Calculated results with some random noise added

approximate HSE predicts that the Na-O pair (NaCa–OF) in fluorite calcium difluoride (remark: the host may rearrange around O_F(+2)) has a binding energy (positive if they attract) (Na_Ca(0) + O_F(+2) → Na_Ca–O_F(+2)) of 1.66 eV.
approximate HSE predicts that the Mg-Mg pair (MgAl–MgAl) in α-aluminum(III) oxide has a binding energy (positive if they attract) (Mg_Al(0) + Mg_Al(+1) → Mg_Al–Mg_Al(+1)) of -0.07 eV.
approximate HSE gives the Al-Li pair (AlZn–LiZn) in B4 zinc monoxide (remark: Li_Zn probably holds its hole too weakly here) a binding energy (positive if they attract) (Al_Zn(+1) + Li_Zn(-1) → Al_Zn–Li_Zn(0)) of 0.53 eV.
approximate HSE predicts that the N-Sn pair (NAs–SnGa) in zinc blende gallium monoarsenide has a binding energy (positive if they attract) (between neutral defects) of 0.38 eV.
approximate HSE gives the Sr-Ta pair (SrHf–TaHf) in monoclinic hafnium zirconate (HfZrO4) [Pc] (long-range-ordered alloy) (remark: Sr_Hf–Ta_Hf(-6) can rearrange into a lower defect; some electrons of Sr_Hf–Ta_Hf(-6) may be the host's own; Sr_Hf–Ta_Hf(-6) may not be converged; some electrons of Ta_Hf(-4) may be the host's own) a binding energy (positive if they attract) (Sr_Hf(-2) + Ta_Hf(-4) → Sr_Hf–Ta_Hf(-6)) of -0.54 eV.
approximate HSE gives Ge on La's site next to N on O's site in hexagonal La2O3 [P-3m1] (remark: Ge_La–N_O(+5) may not be converged; N_O(+4) may not be converged) a binding energy (positive if they attract) (Ge_La(+1) + N_O(+4) → Ge_La–N_O(+5)) of 0.34 eV.
approximate HSE gives a vacancy of Zn next to a vacancy of Zn in ZnTe [F-43m] (remark: v_Zn–v_Zn can rearrange into a lower defect) a binding energy (positive if they attract) (v_Zn(-2) + v_Zn(-1) → v_Zn–v_Zn(-3)) of 0.19 eV.
approximate HSE gives the Sn-F pair (Sn_Hf–F_i) in monoclinic hafnium(IV) oxide [P21/c] (remark: Sn_Hf–F_i can rearrange into a lower defect; F_i can rearrange into a lower defect) a binding energy (positive if they attract) (Sn_Hf(-2) + F_i(-1) → Sn_Hf–F_i(-3)) of 0.59 eV.
approximate HSE predicts that the Al-F pair (AlSi–FO) in sinoite (disilicon dinitride oxide) has a binding energy (positive if they attract) (Al_Si(-1) + F_O(+1) → Al_Si–F_O(0)) of 1.65 eV.
approximate HSE predicts that the Be-Zn pair (BeGa–ZnGa) in beta-gallium sesquioxide [C2/m] has a binding energy (positive if they attract) (Be_Ga(0) + Zn_Ga(-1) → Be_Ga–Zn_Ga(-1)) of 0.64 eV.
approximate HSE gives C on O's site next to interstitial F in α-quartz SiO2 [P3221] (remark: C_O–F_i(+3) can rearrange into a lower defect; C_O–F_i(+3) may not be converged; C_O–F_i can rearrange into a lower defect; the host may rearrange around C_O–F_i(+3); F_i(+1) can rearrange into a lower defect; F_i can rearrange into a lower defect) a binding energy (positive if they attract) (C_O(+2) + F_i(+1) → C_O–F_i(+3)) of 4.06 eV.
approximate HSE gives La on Sr's site next to a vacancy of Ti in tetragonal SrTiO3 [I4/mcm] (remark: sensitive to the host's soft mode; the perfect host can distort, which the reference lacks; La_Sr–v_Ti can rearrange into a lower defect; v_Ti can rearrange into a lower defect) a binding energy (positive if they attract) (Fermi level at the conduction band's bottom) of 0.05 eV.
approximate HSE gives Sc on Mg's site next to a vacancy of Mg in MgO [Fm-3m] a binding energy (positive if they attract) (Fermi level at the valence band's top) of 0.34 eV.
approximate HSE predicts that the N-Zn pair (NO–ZnIn) in cubic diindium trioxide has a binding energy (positive if they attract) (N_O(0) + Zn_In(-1) → N_O–Zn_In(-1)) of 0.02 eV.
approximate HSE predicts that the B-S pair (BC–SC) in 4H-carborundum [P63mc] has a binding energy (positive if they attract) (B_C(-1) + S_C(+1) → B_C–S_C(0)) of 0.71 eV.
approximate HSE predicts that the Sc-H pair (Sc_Ga–H_i) in alpha-gallium mononitride has a binding energy (positive if they attract) (Sc_Ga(0) + H_i(-1) → Sc_Ga–H_i(-1)) of 0.82 eV.
approximate HSE predicts that the Al-Al pair (AlGe–AlGe) in argutite (germanium(IV) oxide) has a binding energy (positive if they attract) (Al_Ge(0) + Al_Ge(0) → Al_Ge–Al_Ge(0)) of 0.46 eV.
approximate HSE gives the Ca-Ga pair (CaZr–GaZr) in monoclinic zirconium(IV) oxide a binding energy (positive if they attract) (Fermi level at the conduction band's bottom) of 0.05 eV.
approximate HSE gives the C-C pair (CN–CSi) in β-trisilicon tetranitride a binding energy (positive if they attract) (C_N(+1) + C_Si(0) → C_N–C_Si(+1)) of 1.44 eV.
approximate HSE gives the O-vacancy pair (OC–VC) in diamond (carbon) a binding energy (positive if they attract) (O_C(+1) + v_C(+1) → O_C–v_C(+2)) of 4.69 eV.
approximate HSE predicts that the F-vacancy pair (FO–VSi) in hafnon (hafnium(IV) silicate) (remark: F_O–v_Si can rearrange into a lower defect; the host may rearrange around F_O(-1); v_Si(-4) may not be converged; v_Si can rearrange into a lower defect) has a binding energy (positive if they attract) (Fermi level at the conduction band's bottom) of -0.15 eV.
approximate HSE gives F on O's site next to In on Sn's site in α-SnO [P4/nmm] a binding energy (positive if they attract) (F_O(+1) + In_Sn(-1) → F_O–In_Sn(0)) of 0.79 eV.
approximate HSE gives the Li-O pair (LiAl–ON) in 2H-aluminium nitride a binding energy (positive if they attract) (Fermi level at the conduction band's bottom) of 0.77 eV.
approximate HSE gives the Ge-Ge pair (GeSi–GeSi) in diamond cubic elemental silicon a binding energy (positive if they attract) (Fermi level at the conduction band's bottom) of 0.08 eV.